Machine-learning estimates, not calculations

| compound | theory | remark | result |
|---|---|---|---|
| tetragonal CoPt(100)/monoclinic TaSb2(10-1) stack | estimated r²SCAN+rVV10 | - | work of interfacial separation 3 J m⁻² |
| tetragonal Ta2B(001)/cubic Al(111) stack | estimated r²SCAN+rVV10 | - | work of interfacial separation 3.67 J m⁻² |
| cubic ZrIr3(100)/cubic Ag(100) stack | estimated r²SCAN+rVV10 | - | work of interfacial separation 3.8 J m⁻² |
| Pm-3m NbRh3(100) on Pm-3m HfRu(100) | estimated r²SCAN+rVV10 | - | work of interfacial separation 5.47 J m⁻² |
| Pt(111) on BaSO4(100) (baryte structure) | estimated r²SCAN+rVV10 | this method failed a lab check: a work of adhesion's change between two substrates | work of separation (WoS) 0.52 J m⁻² |
| Rh(111) on TaSi2(11−21) (C40 structure) | estimated r²SCAN+rVV10 | this method has passed no lab check, and failed one on pairs that react | work of separation (WoS) 5.28 J m⁻² |
| cubic LiTl(110)/hexagonal VB2(10-11) stack | estimated r²SCAN+rVV10 | - | work of interfacial separation 1.79 J m⁻² |
| cubic GeTe(100)/trigonal BaZnO2(01-12) stack | estimated r²SCAN+rVV10 | - | work of interfacial separation 1.14 J m⁻² |